Predictions of a model fitted to DFT for possibly hypothetical materials (not simulated directly).

tetragonal K$_{2}$MnCrCl$_{6}$ (I4/m, tetragonal); ML-r2SCAN+U+rVV10; hole eff. mass: 3.09 m_0
BaZr2O5 (Pmmn); ML-r2SCAN; hole eff. mass: 3.3 m_0
cubic Ca$_{2}$TiO$_{4}$ (Fd-3m, cubic); ML-r2SCAN+U; hole eff. mass: 2.68 m_0
monoclinic FeClO$_{2}$ (P2/c, monoclinic); ML-r2SCAN+U; hole eff. mass: 1.02 m_0